Surrogate-model predictions

When P4/mmm K2PtCl4(100) covered by Cmm2 V2MoO8(010) is calculated with estimated r²SCAN+rVV10, the W_sep is 0.32 J/m².